Cr on Si(111) by ML-r2SCAN with HSE06 band edges (remark: this method failed a lab check) => n-type SBH 0.49 eV